## monolayer ZrS3 on 1T-TaSe2
ML-r2SCAN+rVV10 with HSE06 band edges results
remark: this method failed a lab check
electron injection barrier: 0.4 eV

## Ge4Se9 (space group #29), N substitutional on Se (N_Se)
ML-DD-RSH-CAM results
remark: further charges may be stable
(0/-) thermodynamic transition level above the valence band edge: 1.4 eV